the HoTl(100)/Na2S(110) contact, coincidence cell 3 was studied in ML-r²SCAN+rVV10 with HSE06 band edges (remark: this method failed a lab check; 4f levels left out), where its n-SBH equals 0.1 eV.
the TiAl(101)/InP(111)B contact was studied in ML-r²SCAN+rVV10 with HSE06 band edges (remark: this method failed a lab check), where its n-SBH equals 0.5 eV.
Within ML-r²SCAN+rVV10 with HSE06 band edges, the TiAl3(001)/AgSbF6(100) contact (remark: this method failed a lab check) is found to have an n-SBH of -0.1 eV.
Within ML-r²SCAN+rVV10 with HSE06 band edges, the MoP(0001)/AgLaOS(001) contact, coincidence cell 3 (remark: this method failed a lab check) is found to have an n-SBH of 0.7 eV.